A fitted model's guesses for possibly hypothetical materials (not calculations).

crystalline CrW on ZrO2, with 4.5 interfacial O atoms per nm²
functional: ML-r²SCAN
remark: a learned potential made the glass
work of separation with slabs frozen at the interface geometry: 3.06 J m⁻²

amorphous Y74Nb26 oxide
functional: ML-r²SCAN
remark: a learned potential made the glass
total dielectric constant (electronic + ionic): 20.8